Machine-learning estimates, not calculations

Si-site B adjacent to an interstitial vanadium atom in zinc-blende SiGe (ordered alloy phase) was studied in estimated hybrid DFT (HSE06), where its Eb (energy cost of separating the pair) for B_{Si}⁻ + vanadiumᵢ²⁺ -> (B_{Si}-vanadiumᵢ)⁺ equals 0.9 eV.
Within ML-predicted hybrid DFT (HSE06), In_{Ce}-Sr_{Ce} in ceria (CeO₂) is found to have an Eb (energy cost of separating the pair) for In_{Ce}⁻ + Sr_{Ce}⁰ -> (In_{Ce}-Sr_{Ce})⁻ of 0.86 eV.
Within estimated hybrid DFT (HSE06), Sn_{Zr}-Clᵢ in monoclinic zirconia [#14] is found to have an Eb (energy cost of separating the pair) for neutral defects of 0.23 eV.
P on Si's site next to interstitial Be in beta-Si3N4 [P63/m] was studied in surrogate hybrid DFT (HSE06), where its Eb (energy cost of separating the pair) for P_{Si}⁰ + Beᵢ⁰ -> (P_{Si}-Beᵢ)⁰ equals 2.85 eV.
Re_{Zr}-v_{Hf} in HZO [#7] (ordered alloy phase) was studied in ML-predicted hybrid DFT (HSE06), where its Eb (energy cost of separating the pair) for Fermi level in the middle of the gap equals 2.26 eV.
As_{O}-Hᵢ in hafnium oxide [#29] was studied in estimated hybrid DFT (HSE06), where its Eb (energy cost of separating the pair) for As_{O}⁻ + Hᵢ⁻ -> (As_{O}-Hᵢ)²⁻ equals 0.31 eV.
Re on B's site next to Sn on B's site in h-BN [P63/mmc] was studied in estimated hybrid DFT (HSE06), where its Eb (energy cost of separating the pair) for Fermi level at the valence band maximum equals -1.48 eV.
Within ML-hybrid DFT (HSE06), Cd_{Ca}-Ta_{Ca} in calcium fluoride [#225] is found to have an Eb (energy cost of separating the pair) for Cd_{Ca}⁰ + Ta_{Ca}⁰ -> (Cd_{Ca}-Ta_{Ca})⁰ of 0.53 eV.